Machine-learning estimates, not calculations

beta-Ga2O3 in C2/m, C on O's site next to W on Ga's site by ML-predicted HSE06 hybrid DFT -> binding energy (positive if they attract) (C_O(+4) + W_Ga(+2) → C_O–W_Ga(+6)) -2.32 eV